{"compound": "BaTi2O5", "space_group": "No. 62", "system": "point defect Dy(Ba), in the growth environment that most promotes this defect", "method": "ML-r²SCAN with HSE06 band edges", "remark": "further charges may be stable", "defect formation energy with EF halfway between the VBM and CBM [eV]": -0.72}
{"compound": "Co5AlI2(112) surface", "space_group": "No. 139", "method": "ML-r2SCAN", "specific surface energy [J/m^2]": 0.30}
{"compound": "Sc2MnZn16", "space_group": "No. 160", "method": "ML-r2SCAN", "predicted E_gap [eV]": 0.00}
{"compound": "NaTa0.25Sb0.75O3/CaHfO3 interface on a (001) CaTiO3 substrate", "method": "an ML model of a dielectric-dependent hybrid + SOC", "remark": "this method failed a lab check", "Ev(NaTa0.25Sb0.75O3) - Ev(CaHfO3) [eV]": -0.66}
{"compound": "Cs9Rb6Ti3Mn2Co5O40", "space_group": "P21/c", "system": "at 300 K", "method": "ML-r2SCAN", "lattice thermal conductivity κ_pure of isotopically pure material [W/m-K]": 0.61}
{"compound": "amorphous Ge–Al–Sr–O (17.9 at.% Ge, 11.5 at.% Al, 8.8 at.% Sr and 61.8 at.% O)", "method": "ML-HSE06", "remark": "a learned potential made the glass", "predicted bandgap energy with band tails included [eV]": 4.81}
{"compound": "ZrO2–crystalline Hf3VC4 interface, with 7 O/nm² at the interface", "method": "ML-r2SCAN", "remark": "a learned potential made the glass", "unrelaxed interfacial separation energy per unit area [J/m^2]": 3.46}
{"compound": "amorphous Si–Al–O–N (23.9 at.% Si, 14 at.% Al, 48.4 at.% O and 13.7 at.% N)", "method": "an ML model of a learned potential", "specific mass [g/cc]": 2.63}
{"compound": "C21H14FIO2S", "space_group": "No. 2", "method": "ML-HSE06", "predicted E_gap [eV]": 3.42}
{"compound": "Ti2Bi4O9", "space_group": "P-1", "method": "ML-r²SCAN+U", "B0 [GPa]": 63}
{"compound": "ZnSnSb2", "space_group": "No. 122", "system": "point defect Y(Sn)", "method": "ML-HSE06", "remark": "further charges may be stable", "(0/-1) CTL above the VBM [eV]": 0.00}
{"compound": "GaAl4Sb5", "space_group": "No. 44", "system": "neutral point defect V(Al), Al-rich conditions", "method": "ML-r²SCAN+rVV10", "formation energy E_f [eV]": 2.97}
{"compound": "Y2TiN2", "space_group": "No. 35", "method": "ML-r2SCAN", "remark": "without LO-TO splitting", "highest-frequency Γ mode without LO–TO splitting [cm^-1]": 559}
{"compound": "HfMg3Al4B16", "space_group": "P6/mmm", "system": "(10-11) surface", "method": "ML-r2SCAN", "work function [eV]": 4.07}
{"compound": "Li3Pr3Sn5S2O9", "space_group": "P21", "method": "ML-HSE06", "remark": "4f levels left out", "predicted E_gap [eV]": 2.06}
{"compound": "tetragonal ZrO2(100) covered by cubic TbAs(100)", "method": "ML-r²SCAN+rVV10 with HSE06 band edges", "remark": "this method failed a lab check; 4f levels left out", "n-SBH [eV]": 1.56}
{"compound": "monolayer WSSe (S side down) on Rh(110)", "method": "ML-r²SCAN+rVV10", "unrelaxed separation energy per unit area [J/m^2]": 1.63}
{"compound": "Mn2IrO4(O2)", "space_group": "No. 6", "system": "(100) face", "method": "ML-r²SCAN+U", "work function [eV]": 6.87}
{"compound": "V(110) on top of rock salt-structured KBr(001)", "method": "ML-r²SCAN+rVV10 with HSE06 band edges", "n-SBH [eV]": 1.10}
{"compound": "MgZr2TiN4", "space_group": "No. 131", "method": "ML-r2SCAN", "shear modulus [GPa]": 181}
{"compound": "Rh4SbTe3", "space_group": "No. 63", "method": "ML-r2SCAN", "ΔEf [eV/atom]": -0.37}
{"compound": "amorphous Al59Zr33P8 oxide", "method": "ML-r²SCAN+rVV10", "remark": "a learned potential made the glass", "Young modulus [GPa]": 135}
{"compound": "Na2CO3", "space_group": "C2/c", "method": "ML-r2SCAN", "ε∞": 2.25}
{"compound": "As4GaAl7", "space_group": "No. 156", "method": "ML-r2SCAN", "electron-phonon resistivity at 300 K [micro-ohm cm]": 30.2}
{"compound": "GeInO3", "space_group": "No. 148", "system": "neutral point defect V(O), O-rich conditions", "method": "ML-r2SCAN", "formation energy E_f [eV]": 4.12}
{"compound": "tetragonal CdSnAs2(101)/tetragonal K2PdCl4(201) stack", "method": "ML-r²SCAN+rVV10 with HSE06 band edges", "Ev(CdSnAs2) - Ev(K2PdCl4) [eV]": 2.21}
{"compound": "amorphous Be67Y22Al7Ti4 oxynitride with 5% N", "method": "ML-r2SCAN", "remark": "a learned potential made the glass", "formation energy [eV/atom]": -3.03}
{"compound": "Rh", "space_group": "Fm-3m", "system": "dilute Y solute", "method": "ML-r2SCAN", "solution energy relative to the elemental solute [eV]": -1.12}
{"compound": "SrMgCdP2(100) surface", "space_group": "No. 12", "method": "ML-r²SCAN+rVV10", "specific surface energy [J/m^2]": 0.81}
{"compound": "Cu(As) alloy at 700 K", "method": "ML-r2SCAN", "free energy of solute segregation to grain boundaries [eV]": -0.59}
{"compound": "1L BiOCl contacted by graphite", "method": "ML-r²SCAN+rVV10", "unrelaxed separation energy per unit area [J/m^2]": 0.25}
{"compound": "amorphous Sn58Zn20Ga17Zr5 oxide", "method": "ML-r²SCAN+rVV10", "remark": "a learned potential made the glass", "Young modulus [GPa]": 124}